Estimated by a model fitted to DFT

ML-estimated HSE06 gives Ta occupying one Si site adjacent to substitutional P on the Si site in zircon, ZrSiO4 (remark: shallow levels aren't counted) an energy of the 0/-2 transition below the conduction band bottom of 0.75 eV.
estimated HSE06 gives Cu at an interstitial site with the Si-on-C substitution as its nearest neighbour in 4H-SiC a fixed-charge binding energy for Si_C(0) + Cu_i(0) → Si_C–Cu_i(0) of 0.53 eV.